These calculated values have been blurred a little, so none is exact

alpha-Al2O3 (R-3c), substitutional silicon on the aluminum sublattice beside hafnium on the aluminum site
functional: approximate HSE06
remark: Hf_Al–Si_Al(-4) can rearrange into a lower defect; some electrons of Hf_Al–Si_Al(-4) may be the host's own
position of the -2/-4 level above the VBM: 7.6 eV

monoclinic HfO2, extra Li atom between lattice sites paired with In substituting for Hf at nearest-neighbour distance
functional: approximate HSE06
remark: some electrons of In_Hf–Li_i(-2) may be the host's own; some electrons of Li_i(-1) may be the host's own
binding energy at E_F = the conduction band's bottom: 0.52 eV

quartz-type GeO2, Ta interstitial, q = +5
functional: approximate HSE06
remark: r2SCAN's barrier changed by +0.38 eV from the smaller supercell to the larger, so it may not be converged in the cell's size
diffusion barrier (in all three dimensions): 2.15 eV

cubic diamond (C), complex of arsenic substituting for carbon and sulfur in place of one carbon atom
functional: approximate HSE06
remark: As_C–S_C(0) has rearranged away from the named sites; the host may rearrange around As_C–S_C(0)
binding energy, neutral complex from neutral partners: 3.42 eV

4H-SiC, vacant carbon site beside scandium substituting for silicon
functional: approximate HSE06
distance of the -1/-2 level below the conduction band: 0.68 eV

β-Ga2O3, Sn on Ga's site next to Ti on Ga's site
functional: approximate HSE06
pair binding energy for a Fermi level at the conduction band's bottom: -0.06 eV

InGaZnO4 (P2/m), migration of interstitial tantalum, ordered crystalline, charge +5
functional: approximate r2SCAN
remark: The r2SCAN search in the smaller supercell gave a path whose top lies 0.4 eV above this path's highest saddle in that same cell; In r2SCAN a form with the displaced host atom further from the guest, or the host further rearranged, lies up to 1.2 eV below the lowest compact form
long-range migration barrier (along [0 1 0]): 1.71 eV

diamond cubic Si (Fd-3m), complex of P substituting for Si and the Si monovacancy at nearest-neighbour separation
functional: approximate HSE06
remark: the host may rearrange around v_Si(-2)
binding energy at E_F = the conduction band's bottom: 1.28 eV

2H-AlN, nearest-neighbour configuration of Li at a site normally held by Al and the C_N substitutional defect
functional: approximate HSE06
remark: C_N–Li_Al can rearrange into a lower defect
transition level above valence band (-1/-2): 2.56 eV

hexagonal La2O3, N occupying one O site next to the Y-on-La substitution
functional: approximate HSE06
remark: the host may rearrange around N_O–Y_La(+4); N_O(+4) may not be converged
binding energy (positive if they attract) (N_O(+4) + Y_La(0) → N_O–Y_La(+4)): 0.37 eV

wurtzite GaN, Fe_Ga-Be_i complex
functional: approximate HSE06
binding energy (Fermi level at the valence band's top): -0.09 eV

monoclinic ZrO2, Cl atom occupying an O site next to an O vacancy
functional: approximate HSE06
association energy for Cl_O(-1) + v_O(-1) → Cl_O–v_O(-2): 0.72 eV